Estimated by a model fitted to DFT

With ML-estimated r²SCAN+rVV10, we obtain for SrAg<sub>5</sub>(10-10) (P6/mmm)/Pt<sub>3</sub>Si(11-1) (C2/m) a work of separation per unit area of 2.54 J m⁻².
Calculations on BaS<sub>3</sub>(101) (P-42<sub>1</sub>m)/Th<sub>3</sub>N<sub>4</sub>(0001) (R-3m) with ML-estimated r²SCAN+rVV10 yield a work of separation per unit area of 0.79 J m⁻².
Calculations on Ag(111) (Fm-3m)/B(11-20) (R-3m) with ML-estimated r²SCAN+rVV10 (remark: this method failed a lab check: work of separation) yield a work of separation per unit area of 1.99 J m⁻².
Calculations on WSi<sub>2</sub>(001) (I4/mmm)/Fe<sub>3</sub>Al<sub>2</sub>Si<sub>4</sub>(010) (Cmcm) with ML-estimated r²SCAN+rVV10 yield a work of separation per unit area of 2.95 J m⁻².